Estimates, from a fitted model

ML-estimated band gap [eV]:
Li2Al2SnSe6 = 2.5
Cs2Ca3Ge3O10 = 5.1
GeSe0.3S0.7 = 1.4
AsPtSi = 0.78
Ba0.99Zn0.01Dy2O4 = 4.9
Yb4Se3O4 = 1.6
BaP2SO8 = 7.6
Mg2NBr = 3.7
Rb2PdBr0.05I5.95 = 1.1
Pr2FeCrO6 = 1.9
AlSiSe = 2.0
K2SbGaO6 = 3.7
Mg2Se3O8 = 4.9
Ag0.85Na0.15GaO2 = 2.9
NaNd0.0004Y0.0072NbO3 = 3.5
CdNi2O3 = 2.5
Ag2Zn0.4Cd0.6I4 = 3.1
TaAgTe2O7 = 3.4
Tl4MnI6 = 2.7
Y2SiNi2F6 = 2.9
Li3Bi6IO10 = 2.7
SrLu2Te4 = 1.5
InPS3 (P21/c) = 2.4
KSb3(TeO6)2 = 3.8
Co2Sn0.82Si0.18O4 = 2.7
Pb0.65Ba0.35S = 1.8
Mg4Ru3Se5S5 = 0.9
Rb0.04Ag0.96AlF4 = 5.7
RbEr2AsP7 = 1.0
SnS0.78Se0.22 = 1.0
Y0.26Ga0.74N = 3.2
TlAsSe0.05S1.95 = 2.0